These calculated values have been blurred a little, so none is exact

cubic Sc2O3 in Ia-3, F on O's site next to N on O's site by approximate HSE06 => transition level ε(+1/+2) measured from the VBM 2.02 eV
GaN (gallium nitride), F_N–Mn_Ga center by approximate HSE06 => transition level ε(+1/+2) measured from the VBM 0.82 eV
InP (indium phosphide), In-vacancy-assisted migration of In-site Be, q=-4 by approximate r2SCAN (remark: The guest and the vacancy have formal charges of one sign, so they may repel, and be kept together only by the definition) => energy barrier for three-dimensional migration 1.76 eV
monoclinic HfO2 in P21/c, N on O's site next to Ti on Hf's site by approximate HSE06 (remark: the host may rearrange around N_O–Ti_Hf(+5)) => transition level ε(+3/+5) measured from the VBM 0.46 eV
HfZrO4 in Pc, Al on Hf's site next to C on O's site, an ordered alloy by approximate HSE06 (remark: the host may rearrange around Al_Hf–C_O(+5); Al_Hf–C_O(+5) may not be converged; the host may rearrange around C_O(+6); C_O(+6) may not be converged) => Eb (positive if bound) for Al_Hf^{-1} + C_O^{+6} → (Al_Hf–C_O)^{+5} 3.33 eV
alpha-quartz silica, Hf_Si–O_i center by approximate HSE06 => Eb (positive if bound) for Fermi level at the conduction band minimum 0.86 eV
InGaZnO4 in P2/m, W on In's site next to interstitial H, an ordered alloy by approximate HSE06 => Eb (positive if bound) for neutral pair from neutral constituents -0.24 eV
Cu (copper), Cu-vacancy-assisted migration of Cu-site Ta by approximate r2SCAN => energy barrier for three-dimensional migration 0.58 eV
ZnO (zinc oxide), F_O–V_Zn center by approximate HSE06 => Eb (positive if bound) for neutral pair from neutral constituents 3.17 eV
4H-silicon carbide in P6_3mc, B_Si–V_C center by approximate HSE06 => Eb (positive if bound) for B_Si^{-1} + V_C^{+1} → (B_Si–V_C)^{0} 1.89 eV
TiO2 in P42/mnm, La migration by the vacancy mechanism, rutile, on Ti's site, paired with a vacancy of Ti, charge -5 by approximate r2SCAN (remark: The guest and the vacancy have formal charges of one sign, so they may repel, and be kept together only by the definition) => energy barrier for three-dimensional migration 1.72 eV
alpha-Al2O3 in R-3c, Si on Al's site next to a vacancy of Al by approximate HSE06 (remark: Si_Al–v_Al can rearrange into a lower defect; v_Al can rearrange into a lower defect) => Eb (positive if bound) for Fermi level in the middle of the gap 1.46 eV
hexagonal La2O3 in P-3m1, C on La's site by approximate HSE06 (remark: C_La(-3) can rearrange into a lower defect; C_La can rearrange into a lower defect; the host may rearrange around C_La(-4); the host may rearrange around C_La(-3)) => transition level ε(-4/-3) measured from the VBM 4.41 eV
AlN (aluminum nitride), S_N–S_N center by approximate HSE06 => Eb (positive if bound) for S_N^{0} + S_N^{0} → (S_N–S_N)^{0} -0.3 eV
β-Si3N4 in P63/m, Ge on Si's site next to Si on N's site by approximate HSE06 (remark: Ge_Si–Si_N(+1) can rearrange into a lower defect; the host may rearrange around Ge_Si–Si_N(+1); Ge_Si–Si_N can rearrange into a lower defect) => transition level ε(-1/+1) measured from the VBM 2.25 eV
bixbyite In2O3 in Ia-3, Sn on In's site next to W on In's site by approximate HSE06 => Eb (positive if bound) for neutral pair from neutral constituents -0.6 eV